Estimates for ideal, clean interfaces

## P-6m2 WC(10-10) on P42/mnm MoO2(101)
ML-r2SCAN+rVV10 results
work of separation W_sep: 2.49 J m⁻²

## I4/mmm Y2BiO2(101) grown on Pbcn Mo2C(101)
ML-r2SCAN+rVV10 results
work of separation W_sep: 2.18 J m⁻²

## Pm-3m TmTl(110) grown on R-3m RbNdO2(10-14)
ML-r2SCAN+rVV10 results
remark: this method failed a lab check: work of separation
work of separation W_sep: 1.05 J m⁻²

## P-6m2 MoC(11-20) on I4/mcm CuAl2(110)
ML-r2SCAN+rVV10 results
work of separation W_sep: 3.38 J m⁻²

## Fm-3m Co2MnGe(100) grown on Fm-3m TaN(100)
ML-r2SCAN+rVV10 results
work of separation W_sep: 3.37 J m⁻²

## Co(0001) on AlPO4(10−12)
ML-r2SCAN+rVV10 results
remark: this method failed a lab check: a work of adhesion's change between two substrates
work of separation W_sep: 1.14 J m⁻²

## Im-3m Ta(110) grown on Pm-3m YbIn(100)
ML-r2SCAN+rVV10 results
work of separation W_sep: 2.94 J m⁻²

## P4/nmm TaMoN(001) grown on Cmcm ZrGe2(001)
ML-r2SCAN+rVV10 results
work of separation W_sep: 1.58 J m⁻²

## I4/mmm In(001) grown on I4/mmm La2BiO2(103)
ML-r2SCAN+rVV10 results
work of separation W_sep: 0.84 J m⁻²

## Pn-3m Cu2O(110) grown on Pnma LaYO3(001)
ML-r2SCAN+rVV10 results
work of separation W_sep: 1.76 J m⁻²

## Ama2 Sr2GeSe4(010) on Ibam Ba2ZnSb2(010)
ML-r2SCAN+rVV10 results
work of separation W_sep: 0.59 J m⁻²

## Pm-3m ScPd3(100) grown on Pm-3m VRh3(111)
ML-r2SCAN+rVV10 results
work of separation W_sep: 4.1 J m⁻²

## Pm-3m ScRh3(100) on Pnma CsPbBr3(010)
ML-r2SCAN+rVV10 results
remark: this method failed a lab check: work of separation
work of separation W_sep: 1.41 J m⁻²

## P63/mmc Be(0001) on P-62m TaN(11-20)
ML-r2SCAN+rVV10 results
work of separation W_sep: 2.47 J m⁻²

## Cmcm ZrGe2(021) grown on Pm-3m CsBr(110)
ML-r2SCAN+rVV10 results
remark: this method failed a lab check: work of separation
work of separation W_sep: 0.31 J m⁻²

## I-42m Cu2CdSiTe4(001) grown on Fm-3m BaO(100)
ML-r2SCAN+rVV10 results
work of separation W_sep: 0.6 J m⁻²

## Fd-3m Si(100) on Pm-3m KTaO3(100)
ML-r2SCAN+rVV10 results
work of separation W_sep: 1.55 J m⁻²

## Pnma FeB(210) on Fd-3m ZnAl2O4(100)
ML-r2SCAN+rVV10 results
remark: this method failed a lab check: work of separation
work of separation W_sep: 1.75 J m⁻²

## RuAl(110) on C49-type TiSi2(010)
ML-r2SCAN+rVV10 results
remark: this method has passed no lab check, and failed one on pairs that react
work of separation W_sep: 4.09 J m⁻²

## Fm-3m KCl(110) grown on P6_3/mmc LiO(11-20)
ML-r2SCAN+rVV10 results
work of separation W_sep: 0.66 J m⁻²

## Im-3m Ta(110) on P42/mnm MnO2(110)
ML-r2SCAN+rVV10 results
remark: this method failed a lab check: work of separation
work of separation W_sep: 3.77 J m⁻²

## R3m InSe(0001) grown on Fm-3m SrF2(111)
ML-r2SCAN+rVV10 results
work of separation W_sep: 0.31 J m⁻²

## Fm-3m YSb(100) grown on P-3m1 SrMg2As2(0001)
ML-r2SCAN+rVV10 results
remark: this method failed a lab check: work of separation
work of separation W_sep: 0.72 J m⁻²

## Pm-3m ZrIr3(111) grown on Fm-3m Pd(100)
ML-r2SCAN+rVV10 results
work of separation W_sep: 4.35 J m⁻²

## Pm-3m YZn(100) grown on R-3m B(01-12)
ML-r2SCAN+rVV10 results
remark: this method failed a lab check: work of separation
work of separation W_sep: 4.23 J m⁻²

## Fm-3m LaMg3(111) grown on Fm-3m Rb2O(111)
ML-r2SCAN+rVV10 results
remark: this method failed a lab check: work of separation
work of separation W_sep: 1.1 J m⁻²

## C2/c Cu6Sn5(001) grown on I-42m Cu2ZnGeS4(110)
ML-r2SCAN+rVV10 results
remark: this method failed a lab check: work of separation
work of separation W_sep: 1.47 J m⁻²

## F-43m ZnS(110) grown on Fm-3m BaTe(100)
ML-r2SCAN+rVV10 results
work of separation W_sep: 0.38 J m⁻²

## Cmcm CaTi2O4(001) grown on Cmcm Zr3AlN(001)
ML-r2SCAN+rVV10 results
work of separation W_sep: 2.27 J m⁻²

## P-62m Pt2Ge(10-10) grown on Pm-3m PbTiO3(110)
ML-r2SCAN+rVV10 results
remark: this method failed a lab check: work of separation
work of separation W_sep: 1.2 J m⁻²

## P63/mmc WS2(0001) on I41/amd NbBO4(100)
ML-r2SCAN+rVV10 results
work of separation W_sep: 0.37 J m⁻²

## Cmmm Nb5B6(010) grown on P4/mbm YB4(001)
ML-r2SCAN+rVV10 results
work of separation W_sep: 5.24 J m⁻²